Formula; Symmetry; Theory; Reflectance at 650 nm [%]
Rh7IrGa2; I4/mmm; ML-r²SCAN; 72
Co3Ga3TiGe2; F-43m; ML-r²SCAN; 50
CaScGa3; Amm2; ML-r²SCAN; 55
Ba3ZnRuPt4Rh; C2/m; ML-r²SCAN; 53
Y3ThSi12Ni12; P-4m2; ML-r²SCAN; 46
Hf2AlN; C2/m; ML-r²SCAN; 51
Sr2Cu2AsP; P-6m2; ML-r²SCAN; 41
Ca2Pd2ZnGa; Ibam; ML-r²SCAN; 73
InHf6N4; Cmcm; ML-r²SCAN; 55
Ta2Se; P-3m1; ML-r²SCAN+rVV10; 52
Y3CNi2; P-42m; ML-r²SCAN; 52
Ba2MgAu2; Ibam; ML-r²SCAN; 64
Sc2ZrZn9; R-3m; ML-r²SCAN; 52
Ca2YAu; P4mm; ML-r²SCAN; 68
Ti6Nb3Cd2FeCu; Pmmm; ML-r²SCAN; 59
Ni9AlMg2; P4/mmm; ML-r²SCAN; 67
HfTa2Si8Al; P3m1; ML-r²SCAN; 52
MgPtGe4; I4/mcm; ML-r²SCAN; 60
GeIrB; F-43m; ML-r²SCAN; 55
CrNi2Ru; I4/mmm; ML-r²SCAN; 67
NpCu2Ge2; I4/mmm; ML-r²SCAN; 52
Pu8In3GaCu8; P3m1; ML-r²SCAN; 59
NiCrTi4; F-43m; ML-r²SCAN; 58
MgPtTe5; P4/mmm; ML-r²SCAN; 68
Y3AlB2Pt; P21/m; ML-r²SCAN; 51
Zr2TiGaC; P4/mmm; ML-r²SCAN; 47
AlGa4Ge; C2/m; ML-r²SCAN; 77
AgGa3Al12; P4/mmm; ML-r²SCAN; 90
Sc3ZrP4; Cmmm; ML-r²SCAN; 37
Au2CrAl; Fm-3m; ML-r²SCAN; 59
Cu4PdGe3; Pmm2; ML-r²SCAN; 72
Cu5ZnSn2; I4/mmm; ML-r²SCAN; 77